# Learned estimates of DFT results for materials that may not exist (not simulated directly)

- KNaMn₂O₄ [I-4]: ML-r2SCAN+U largest atom-resolved magnetic moment 3.34 Bohr magnetons
- Nb₃In₂Co₄Al₃ [Cm]: ML-PBEsol largest atom-resolved magnetic moment 0.68 Bohr magnetons